None of the values below was calculated or measured; each is a machine-learned estimate of what the named method would yield. Some random noise has been added.

The surrogate r2SCAN functional places the relaxed separation work (lower of the values for leaving the impurity on the film or on the substrate) for Ti(0001) in contact with Sr-ended orthorhombic perovskite-type SrHfO3(010) across an interface containing 1.0e15 S atoms per square centimetre (remark: not checked against measurements) at about 0.7 J/m².
With exchange and correlation described by surrogate r2SCAN, the relaxed interfacial work of separation for the Ru(0001)/baddeleyite-type HfO2(001) junction incorporating N impurities at 6.3e14 cm⁻² (remark: not checked against measurements) is 1.0 J/m².
Method: surrogate r2SCAN; property: relaxed work of separation; structure: the Cu(111)/anti-anatase-type Mo2N(001) interface with an amount of H equivalent to 0.25 ML (remark: not checked against measurements); value: 2.0 J/m².
Next is rutile-type TiO2(110) covered first with 3.9e14 atoms/cm² of H and then with Rh(111) (remark: not checked against measurements), where surrogate r2SCAN puts the work of separation at 0.6 J/m².
Question: For CoSi(110) (FeSi structure) coated with Au(001), with 9.8e14 Mg atoms per square centimetre at the boundary (remark: this method has passed no lab check, and failed one on pairs that react), what is the relaxed separation energy per unit area in surrogate r2SCAN+rVV10? Answer: 2.7 J/m2.
The surrogate r2SCAN functional places the impurity-modified work of separation for the Pt(001)/TeO2(101) (paratellurite structure) stack with B impurities at 7.0e14 cm⁻² between the layers (remark: not checked against measurements) at 1.10 J/m2.
Modelling the Rh(111)/O-ended delafossite-type PdCoO2(0001) junction incorporating 6.3e14 atoms/cm² of Cl (remark: not checked against measurements) with surrogate r2SCAN, one finds that the relaxed separation work (lower of the values for leaving the impurity on the film or on the substrate) is 0.1 J/m2.
For an overlayer of Ag(001) on Ga2O3(100) (β-gallia structure) with C at a coverage of 3/4 ML at the buried interface (remark: not checked against measurements), we find the surrogate r2SCAN relaxed film-substrate work of separation to be 0.14 J/m2.
If you need the work of separation (relaxed separated slabs minus the joined interface, per unit area, with the impurity on its preferred side) for Ca(111)/Al-ended 211 MAX-type Ti2AlC(0001) with a sheet density of 1.0e15 B atoms per cm² between film and substrate (remark: this method has passed no lab check, and failed one on pairs that react), surrogate r2SCAN+rVV10 gives about 1.5 J/m2.
System: Sr(001) bonded to Zr-ended ZrB2(0001) (aluminium diboride structure) with 8.7e14 S atoms per square centimetre in between (remark: this method has passed no lab check, and failed one on pairs that react); functional: surrogate r2SCAN+rVV10; work of separation (relaxed, with the impurity staying on whichever surface gives the lower energy): 1.09 J/m2.
Note on Ta2C(01-11) (anti-CdI2 structure) covered first with Mn at 2.3 atoms per nm² and then with Nb(110) (remark: not checked against measurements): relaxed work of separation (cost per unit area of detaching the film, with the impurity on the more favourable face) with surrogate r2SCAN is about 3.7 J/m².
